{"compound": "TaIr₄Ga₃", "space_group": "I4/mmm", "system": "(211) surface", "method": "ML-r²SCAN", "workfunction [eV]": 4.69}
{"compound": "Zn (0001)–1L HfS₂ interface", "method": "ML-r2SCAN+rVV10", "unrelaxed separation energy per unit area [J/m2]": 0.47}
{"compound": "LaTa₆Sn₆", "space_group": "P6/mmm", "method": "ML-r2SCAN, quasi-harmonic to first order", "mean linear thermal expansion coefficient at room temperature from r2SCAN [ppm/°C]": 8.0}
{"compound": "Cs2WF6", "space_group": "C2/m", "system": "(001) surface, from the bulk band edges", "method": "ML-r2SCAN+U+rVV10", "E_vac − E_VBM [eV]": 4.18}